# Learned estimates of DFT results (not first-principles results)

Within ML-r²SCAN+rVV10, Li6Mg3TiSe10 [P-1] is found to have a net magnetic moment of 0.000 μB/atom.
Ba4Sb2O9 [Cc] was studied in ML-r²SCAN+SOC, where its conduction spin splitting coefficient α equals 0.0638 eV Å.
ZrCo4Ge2 [Pnnm] was studied in ML-r2SCAN, where its hydrostatic bulk modulus equals 162 GPa.
Within ML-r2SCAN, BiNbO4 [I41/a] is found to have a formation energy with spin-orbit coupling of -2.24 eV/atom.
Within ML-r2SCAN, Al2ZnFeNi4 [P4/mmm] is found to have a states at Fermi level of 0.575 per eV per atom.
Within ML-r2SCAN, Cu3Au4In7 [C2/m] is found to have a states at Fermi level with spin-orbit coupling of 0.312 per eV per atom.
Within ML-r²SCAN shifted to the HSE06 gap, Cs3SrPb2F9 [P-3m1] is found to have a refractive index at 589 nm (along c) of 1.63.
Al2SiO5 [P21/c] was studied in ML-r2SCAN, where its electron polaron binding equals 174 meV.
Within ML-r2SCAN, Gd2PtAu6Si4 [P4/mmm] is found to have a bulk over shear modulus of 3.84.
LaInS3 [P21/m] was studied in ML-r²SCAN+SOC, where its conduction spin splitting coefficient α equals 0.0000 eV Å.
Within ML-r²SCAN+rVV10, Ca2Mg2ZnSe5 [C2/c] is found to have a gap slope with pressure of 10 meV/GPa.
K6Mn4Tl3Br19 [P3] was studied in ML-HSE06, where its estimated least direct gap equals 2.76 eV.